{"compound": "CoGa2SrZn", "space_group": "P4/mmm, No. 123", "method": "ML-r²SCAN", "C12 [GPa]": 12}
{"compound": "GePdS3SnSr", "space_group": "P-1, No. 2", "system": "300 K", "method": "ML-r²SCAN", "percent of heat-carrying phonon scattering due to four-phonon processes": 12.3}